Estimates from a network trained on simulations for known or invented materials (not calculations).

When ScGaAs2 (Pmc21) is calculated with ML-r²SCAN, the C13 is 48 GPa.

When Zn3Ga (I4/mmm) is calculated with ML-r²SCAN, the C13 is 71 GPa.

We ran ML-r²SCAN on La2Rh2Al3 (C2/m, no. 12) and found that its C13 is 64 GPa.

We ran ML-r²SCAN on Sr2Zn(AlO3)2 (C2/m, no. 12) and found that its C13 is 54 GPa.